Estimates, from a fitted model

# ML-estimated lattice constant c [Angstrom]; ML-estimated bulk modulus [GPa]; ML-estimated highest Raman-active frequency [cm⁻¹]
zirconium selenide (Zr$_{21}$Se$_{8}$) (I4/m) | 5.76 112 257
Pt-W-Sr compound Pt$_{3}$W$_{0.9}$Sr$_{0.1}$ (P6$_{3}$/mmc) | 6.64 275 200
Cu$_{2.01}$S$_{0.2}$Se$_{3.8}$Sn$_{0.98}$Zn$_{1.03}$ (I$\bar{4}$) | 11.16 61 279
Rb9SmTe6 (I4/m) | 9.89 14.8 133
KFe(SeO3)2 (P63mc) | 13.16 37.9 859
H6 Ni1 O6 Zr1 (P4$_{2}$/n) | 6.00 73 3176
Y$_{0.99}$LuBi$_{0.01}$V$_{2}$O$_{8}$ (I4$_{1}$/amd) | 6.36 137 907
Zn-Ni-Cu compound ZnNi$_{0.6}$Cu$_{0.4}$ (P4/mmm) | 6.21 131 249
As1 Ba1 Co1 F1 (P4/nmm) | 8.95 66 313
TiOF (P4/nmm) | 8.32 124 634
cesium samarium iron fluoride (CsSmFeF$_{6}$) (P6$_{3}$22) | 8.96 41.6 518
terbium copper silicide (Tb$_{3}$Cu$_{8}$Si$_{4}$) (P6$_{3}$mc) | 6.64 111 354
Br1 In1 S1 (R$\bar{3}$) | 14.77 21.0 327
potassium magnesium silver telluride (K$_{3}$MgAg$_{2}$Te$_{9}$) (P6$_{3}$/mmc) | 10.39 25.2 232
cerium indium chloride (Ce$_{2}$InCl$_{2}$) (P4/mbm) | 8.19 45.7 207
barium calcium tantalum oxide (Ba$_{2}$Ca$_{3}$Ta$_{4}$O$_{15}$) (P$\bar{3}$m1) | 12.38 121 902